Machine-learning estimates, not calculations

ML-predicted r2SCAN+rVV10 gives Pm-3m BaMoO3(100) on Fm-3m Co2MnSi(110) a work of interfacial separation of 2.2 J/m².
ML-predicted r2SCAN+rVV10 gives V-terminated cubic perovskite-type SrVO3(001) with a Ga(010) overlayer (remark: this method has passed no lab check, and failed one on pairs that react) a work of separation (WoS) of 0.9 J/m².
ML-predicted r2SCAN+rVV10 predicts that orthorhombic BaZnF4(010) covered by cubic ZrRu(100) (remark: this method failed a lab check: work of separation) has a work of interfacial separation of 1.4 J/m².
ML-predicted r2SCAN+rVV10 gives hexagonal Mg3BN3(10-12) covered by tetragonal ZrH2(101) (remark: this method failed a lab check: work of separation) a work of interfacial separation of 1.9 J/m².